Machine-learning estimates, not calculations

Calculations on interstitially diffusing Au, q = +1 in polar orthorhombic HfO2 with ML-r2SCAN yield a migration barrier of 1.28 eV. Calculations on Fe on Ga's site next to Hf on Ga's site in wurtzite GaN (space group P63mc) with estimated HSE06 yield a binding energy for Fe_Ga(0) + Hf_Ga(+1) → Fe_Ga–Hf_Ga(+1) of 0.09 eV. Calculations on one Bi atom in place of a host Si atom as a nearest neighbour of a vacant C site in 3C-SiC with ML-estimated HSE06 yield a fixed-charge binding energy for Bi_Si(+1) + v_C(+1) → Bi_Si–v_C(+2) of 1.22 eV.